Rough figures, taken from calculations and perturbed at random

[approximate HSE06] monoclinic HfO2, nearest-neighbour configuration of one Si atom in place of a host Hf atom and a single O interstitial: binding energy for all-neutral constituents = 1.41 eV
[approximate HSE06] wurtzite GaN, 1NN complex of the Ge-on-Ga substitution with the N vacancy: binding energy, neutral complex from neutral partners = 0.86 eV
[approximate HSE06] 3C-SiC, B on Si's site next to a vacancy of C: energy gain upon B_Si(-1) + v_C(+2) → B_Si–v_C(+1) = 2.69 eV
[approximate HSE06] bixbyite Sc2O3, F_O-V_O complex: fixed-charge binding energy (q = -1) = 0.17 eV
[approximate HSE06] w-AlN, nearest-neighbor pair of a Zr_Al substitution and O on the N site: binding energy of the -1 complex = 1.67 eV
[approximate HSE06] bixbyite In2O3 (space group Ia-3), Al_In-Mo_In complex: neutral-state association energy = 0.3 eV
[approximate HSE06] hafnon, HfSiO4, H_i interstitial beside the oxygen vacancy: pair binding energy at total charge -3 = 0.33 eV
[approximate HSE06] zinc-blende BN, Be_B-S_N complex: complex binding energy with E_F at mid-gap = 1.05 eV
[approximate HSE06] wurtzite ZnO (space group P63mc), nearest-neighbor pair of a missing oxygen atom and aluminum substituting for zinc: binding energy in the neutral charge state = -1.44 eV
[approximate HSE06] m-ZrO2, nearest-neighbor pair of Ta replacing a Zr atom and N substituting for O: reaction energy gain for N_O(+4) + Ta_Zr(+1) → N_O–Ta_Zr(+5) = -1.16 eV
[approximate HSE06] zinc-blende CdTe, nearest-neighbor pair of P in place of one Te atom and Ag on the Cd site: binding energy of the pair in charge state -2 = -0.75 eV
[approximate HSE06] germanium, nearest-neighbour pair of substitutional As on the Ge site and a single Sn atom replacing Ge: binding energy when E_F lies at the conduction band's bottom = 0.17 eV
[approximate HSE06] silicon, Sn_Si substitutional defect adjacent to a single Ga atom replacing Si: charge-conserving binding energy for Ga_Si(-1) + Sn_Si(0) + h⁺ → Ga_Si–Sn_Si(0) = 0.4 eV
[approximate HSE06] hexagonal La2O3, Hf substituting for La immediately neighbouring a single Ge atom replacing La (remark: the host may rearrange around Ge_La–Hf_La(-2)): equilibrium binding energy at the conduction band's bottom = -0.16 eV
[approximate HSE06] α-quartz SiO2, F on the O sublattice as a nearest neighbour of Ge on the Si sublattice (remark: the host may rearrange around F_O(0)): fixed-charge binding energy for F_O(0) + Ge_Si(0) → F_O–Ge_Si(0) = 1.52 eV
[approximate HSE06] tetragonal GeO2, Ga_Ge substitution beside aluminum in place of one germanium atom: pair binding energy at total charge 0 = 0.35 eV
[approximate HSE06] rock-salt MgO, Li atom occupying a Mg site paired with a H interstitial: Fermi-level-dependent binding energy at mid-gap = 1.02 eV
[approximate HSE06] α-Al2O3, Zn on Al's site next to interstitial Cu (remark: Zn_Al–Cu_i(+2) can rearrange into a lower defect; Zn_Al–Cu_i can rearrange into a lower defect): complex binding energy, Zn_Al(0) + Cu_i(+2) → Zn_Al–Cu_i(+2) = 1.24 eV
[approximate HSE06] monoclinic Ga2O3, Hf on the Ga sublattice and substitutional Ge on the Ga site on neighbouring sites: complex binding energy with E_F at mid-gap = -0.41 eV
[approximate HSE06] molybdenite (MoS2) (space group P63/mmc), nearest-neighbor pair of a H_i interstitial and a V_S vacancy: binding energy evaluated at mid-gap = 1.63 eV